Rough figures, taken from calculations and perturbed at random.

With exchange and correlation described by approximate HSE06, the transition level below conduction band (0/-1) for a Sr-for-Hf substitution complexed with an Al-for-Hf substitution in HfZrO₄ (Pc, monoclinic, ordered alloy phase) (remark: the host may rearrange around Al_Hf–Sr_Hf(0); the host may rearrange around Al_Hf–Sr_Hf(-1)) is 4.8 eV.
According to approximate HSE06, the transition level below conduction band (+1/0) for a Mg-for-Ti substitution complexed with an Al-for-Ti substitution in anatase TiO₂ (I4₁/amd, tetragonal) (remark: the host may rearrange around Al_Ti–Mg_Ti(+1); a lower state of Al_Ti–Mg_Ti(+1) may be missing; the host may rearrange around Al_Ti–Mg_Ti(0)) equals about 3.02 eV.
The approximate HSE06 value of the transition level below conduction band (+2/+1) for interstitial Cu in monoclinic HfO2 (P21/c) is about 3.38 eV.
Density functional theory with approximate HSE06 puts the transition level below conduction band (0/-1) for a nitrogen–aluminum divacancy in AlN at about 3.61 eV.
The predicted transition level below conduction band (+1/0) for a F interstitial complexed with a Sc-for-Si substitution in 4H-SiC (P6₃mc, hexagonal), using approximate HSE06, is about 3.2 eV.
The value we adopt for the approximate HSE06 transition level below conduction band (-2/-3) of interstitial O complexed with a Ti-for-Zr substitution in monoclinic ZrO₂ (P2₁/c, monoclinic) (remark: the host may rearrange around Ti_Zr–O_i(-3)) is about 0.9 eV.
